Approximate values from a learned model for possibly hypothetical materials (not calculations).

According to ML-r²SCAN+rVV10, Mo(110) on IrSi(011) (MnP structure) (remark: this method failed a lab check) has a work of separation (WoS) of 4.36 J m⁻².